Estimated by a model fitted to DFT

Formula; Method; Remark; Work of separation [J/m²]
monoclinic TaSb2 (20-1)/cubic Ar (111) stack; ML-predicted r²SCAN+rVV10; this method failed a lab check: work of separation; 0.14
orthorhombic HfGe2 (010)/cubic CdF2 (110) stack; ML-predicted r²SCAN+rVV10; this method failed a lab check: work of separation; 1.74